Machine-learning estimates, not calculations

Task: estimate the surrogate DFT-r2SCAN result for diffusion of the I$_\text{C}$-V$_\text{C}$ complex in 4H-SiC in P6$_{3}$mc, hexagonal (q = +1).
Answer: migration barrier 5.38 eV